ML-r²SCAN and r²SCAN+rVV10 predicts that RbBr2 (Pnna) has an ε(0) of 7.0.
ML-r²SCAN predicts that the (20-21) RhTa surface (P6_3/mmc) has a surface energy γ of 2.49 J/m^2.